Estimates, from a fitted model

# ML-estimated Debye temperature [K]; ML-estimated thermal expansion coefficient [10⁻⁶/K]; ML-estimated shear modulus [GPa]
RbGePO is 250, 18.8, 18.4
BaCaSi is 245, 15.4, 19.4
Pb$_{0.56}$Bi$_{1.44}$Pd is 154, 17.0, 19.4
Ca3ZrTiAs7 is 300, 14.1, 42.2
CsHf$_2$AlAs$_4$O$_{16}$ is 360, 6.7, 36.8
AlPH$_{12}$Ir$_3$ is 275, 17.0, 23.5
Tb$_5$Co$_2$Sn$_2$ is 229, 12.2, 33.0
LaIn$_2$Ir$_3$ is 263, 8.8, 63
P21/m TaTi1.0455Ni0.1845Te3 is 201, 14.0, 29.1
MnSn$_3$Y is 232, 16.1, 35.7
Eu$_2$AlPd$_9$ is 252, 12.6, 47.2
K(SP)2 is 212, 30.7, 8.0
La$_3$Ni$_4$Sb$_4$ is 268, 14.6, 38.2
BaCrNiAs$_2$ (I4/mmm, No. 139) is 270, 13.5, 37.0
Zr$_{0.9}$Cu$_{0.1}$Zn$_2$ is 352, 13.7, 61
NCo$_2$Ge is 427, 12.0, 85
SrGaP is 319, 14.2, 34.5
YNiGe$_2$ is 340, 13.0, 45.2
Gd3WO6Br3 is 275, 13.1, 41.2
P63/mcm Zr5Ge2.2Ru0.8 is 313, 9.8, 68
PS$_2$ is 205, 21.6, 8.8
Cs$_6$B$_4$Pd$_9$S$_{18}$ is 168, 22.2, 9.7
K$_2$Cr$_3$Si$_3$ is 313, 21.0, 24.9
Ga$_{13}$Rh$_3$ is 315, 15.8, 49.9
Fe$_{1.19}$Ni$_{0.81}$ is 376, 11.9, 55
Ti$_6$CdAs$_5$H$_9$ is 389, 14.0, 46.7
RbMgPO$_4$ is 400, 16.5, 27.3
Pb$_{0.99}$Ba$_{0.01}$F$_4$ (I4/mmm, No. 139) is 237, 20.2, 22.3
CaCu$_2$As$_{1.6}$P$_{0.4}$ is 269, 17.5, 34.3
Pnma YbNdS3 is 274, 12.0, 35.6
Ba2Mn2As2CuO2 is 259, 15.2, 40.6
PrBiTe is 195, 14.7, 30.7